Properties predicted by machine learning for materials that may not exist (not first-principles results).

MnFeNi4As3C3 in C2/m / ML-DFT-PBEsol / bulk modulus K: 184 GPa
a-SiO2-MgO-Al2O3-Ta2O5 (36.6 mol% MgO, 13.4 mol% Al2O3 and 8.5 mol% Ta2O5, balance SiO2) / ML-DFT-r2SCAN (remark: a learned potential made the glass) / formation energy: -2.98 eV atom⁻¹